Compound  Symmetry  Theory  ΔH_f [eV/atom]
Cr2Ni6Rh  Fmmm  ML-r2SCAN meta-GGA  0.0